Estimated by a model fitted to DFT

* monoclinic HfO2, N on O's site next to Te on O's site: estimated HSE06 (remark: shallow levels aren't counted) +5/+3 charge-state transition energy above the VBM 1.17 eV
* monoclinic Ga2O3, one Nb atom in place of a host Ga atom with a single Ge atom replacing Ga as its nearest neighbour: estimated HSE06 binding energy (positive if they attract) (between neutral defects) 0.03 eV
* rutile SnO2, -5 state of vacancy-mediated Y_Sn (V_Sn partner): ML-predicted r2SCAN long-range migration barrier 2.81 eV
* 4H-SiC (space group P63mc), Be on the Si sublattice and substitutional Al on the C site side by side: estimated HSE06 binding energy (positive if they attract) (Fermi level at mid-gap) 1.52 eV
* monoclinic ZrO2, nearest-neighbor pair of Zn substituting for Zr and Hf in place of one Zr atom: estimated HSE06 (remark: shallow levels aren't counted) +1/0 charge-state transition energy above the VBM 0.54 eV
* zinc-blende GaAs, nearest-neighbor pair of a N atom at an interstitial site and a Si_Ga substitution: ML-HSE06 (remark: shallow levels aren't counted) ε(+1/0) referenced to the valence band edge 0.14 eV
* MgO (magnesium monoxide) (space group Fm-3m, No. 225), interstitial Mn atom complexed with an interstitial vanadium atom: surrogate HSE (remark: shallow levels aren't counted) charge-state transition level (6+/5+) referenced to the VBM 0.94 eV
* α-quartz SiO2, Hf on Si's site next to S on O's site: ML-estimated HSE06 pair binding energy for a Fermi level at the valence band's top 2.55 eV
* ZB InP, nearest-neighbor pair of a vacancy on the P site and Ag at an In site: ML-estimated HSE06 (remark: shallow levels aren't counted) CBM-referenced depth of ε(+1/-1) 0.64 eV
* hexagonal La2O3, As_O–V_O complex, q = +1: ML-predicted r2SCAN migration barrier 1.91 eV
* c-Si, defect pair of a substitutional C atom and vanadium in an interstitial position: ML-estimated HSE06 (remark: shallow levels aren't counted) donor ionization energy (1+/0) 0.35 eV
* wurtzite AlN (space group P63mc), Si in place of one N atom beside an Ag atom occupying an Al site: surrogate HSE06 binding energy (positive if they attract) (Ag_Al(+1) + Si_N(+4) → Ag_Al–Si_N(+5)) 5.01 eV